Machine-learning estimates, not calculations

## monoclinic hafnium dioxide, C incorporated on the Hf sublattice neighboring Fe incorporated on the Hf sublattice (C_Hf–Fe_Hf)
surrogate HSE06 hybrid DFT results
binding energy (positive if they attract) (C_Hf(-4) + Fe_Hf(-2) → C_Hf–Fe_Hf(-6)): -0.96 eV

## ceria (CeO2) (Fm-3m), Na on Ce's site next to Sr on Ce's site
ML-estimated HSE06 hybrid DFT results
binding energy (positive if they attract) (Na_Ce(-3) + Sr_Ce(-2) → Na_Ce–Sr_Ce(-5)): -0.53 eV

## 2H-molybdenum(IV) sulfide (P6₃/mmc), Sc incorporated on the Mo sublattice neighboring interstitial Cu (Sc_Mo–Cuᵢ)
ML-predicted HSE06 hybrid DFT results
binding energy (positive if they attract) (Sc_Mo(-1) + Cu_i(+1) → Sc_Mo–Cu_i(0)): 0.71 eV

## cobalt metal (P6₃/mmc), diffusion of Co-site Y via Co vacancies, hcp
ML-predicted r2SCAN meta-GGA results
migration barrier: 1.26 eV

## carborundum (F4̄3m), diffusion of C-site Sr via C vacancies, 3C, doubly negative
surrogate r2SCAN meta-GGA results
migration barrier: 4.56 eV

## ZnO (P63mc), Ru migration by the interstitial mechanism, wurtzite, charge +2
surrogate r2SCAN meta-GGA results
migration barrier: 1.53 eV

## zinc-blende CdTe (F-43m), Al on Cd's site next to interstitial vanadium (V, which isn't a vacancy)
ML-estimated HSE06 hybrid DFT results
binding energy (positive if they attract) (Al_Cd(+1) + vanadium_i(+1) → Al_Cd–vanadium_i(+2)): -0.18 eV

## wurtzite AlN (P63mc), As on Al's site next to Si on N's site
surrogate HSE06 hybrid DFT results
binding energy (positive if they attract) (As_Al(0) + Si_N(-1) → As_Al–Si_N(-1)): 1.54 eV

## tetragonal strontium titanium oxide, Nb incorporated on the Sr sublattice neighboring S incorporated on the O sublattice (Nb_Sr–S_O)
ML-HSE06 hybrid DFT results
binding energy (positive if they attract) (Fermi level at mid-gap): 0.36 eV

## cubic diamond (carbon), F substitutional neighboring a P substitutional (F_C–P_C)
estimated HSE06 hybrid DFT results
binding energy (positive if they attract) (F_C(-2) + P_C(+1) → F_C–P_C(-1)): 5.4 eV

## BN (F-43m), I on N's site next to Si on B's site
estimated HSE06 hybrid DFT results
binding energy (positive if they attract) (I_N(+2) + Si_B(+1) → I_N–Si_B(+3)): -2 eV

## sinoite (disilicon dinitride oxide), Ti incorporated on the Si sublattice neighboring W incorporated on the Si sublattice (Ti_Si–W_Si)
ML-estimated HSE06 hybrid DFT results
binding energy (positive if they attract) (Ti_Si(0) + W_Si(0) → Ti_Si–W_Si(0)): 0.39 eV

## quartz (silicon dioxide) (P3₂21), O vacancy neighboring interstitial Fe (V_O–Feᵢ)
ML-HSE06 hybrid DFT results
remark: shallow levels aren't counted
transition level above valence band (+1/0): 4.53 eV

## CuAu-I ordered In₀.₅Ga₀.₅As, Al incorporated on the In sublattice neighboring interstitial Ni (Al_In–Niᵢ), an ordered alloy
ML-predicted HSE06 hybrid DFT results
binding energy (positive if they attract) (Al_In(0) + Ni_i(0) → Al_In–Ni_i(0)): 0.11 eV

## cubic BAs (F-43m), Ge on B's site next to Ni on B's site
ML-HSE06 hybrid DFT results
remark: shallow levels aren't counted
transition level above valence band (+1/0): 0.44 eV

## 2H-tungsten(IV) selenide, Re incorporated on the W sublattice neighboring interstitial Cu (Re_W–Cuᵢ)
ML-HSE06 hybrid DFT results
binding energy (positive if they attract) (Re_W(0) + Cu_i(+1) → Re_W–Cu_i(+1)): 0.08 eV

## zinc-blende gallium(III) arsenide (F4̄3m), Ti incorporated on the Ga sublattice neighboring a Ga vacancy (Ti_Ga–V_Ga)
ML-predicted HSE06 hybrid DFT results
remark: shallow levels aren't counted
transition level below conduction band (-2/-3): 0.02 eV

## cubic indium sesquioxide, Cd incorporated on the In sublattice neighboring S incorporated on the O sublattice (Cd_In–S_O)
ML-HSE06 hybrid DFT results
remark: shallow levels aren't counted
transition level above valence band (+5/+3): 1.11 eV

## monoclinic gallia, Se incorporated on the O sublattice neighboring interstitial Na (Se_O–Naᵢ)
ML-predicted HSE06 hybrid DFT results
binding energy (positive if they attract) (Fermi level at mid-gap): 0.08 eV

## hexagonal La2O3 (P-3m1), Li on La's site next to Y on La's site
ML-HSE06 hybrid DFT results
binding energy (positive if they attract) (between neutral defects): 0.36 eV

## alpha-stannous oxide, Sn vacancy neighboring interstitial Cl (V_Sn–Clᵢ)
estimated HSE06 hybrid DFT results
binding energy (positive if they attract) (between neutral defects): 2.58 eV

## 3C-gallium(III) phosphide, interstitial Co neighboring interstitial N (Coᵢ–Nᵢ)
surrogate HSE06 hybrid DFT results
binding energy (positive if they attract) (Co_i(+1) + N_i(0) → Co_i–N_i(+1)): 0.59 eV

## diamond-cubic germanium (Fd3̄m), vacancy neighboring interstitial N (V_Ge–Nᵢ)
surrogate HSE06 hybrid DFT results
remark: shallow levels aren't counted
transition level above valence band (+1/0): 0.04 eV

## beryllia (P6₃mc), diffusion of interstitial Sb, wurtzite, singly positive
ML-estimated r2SCAN meta-GGA results
migration barrier: 1.64 eV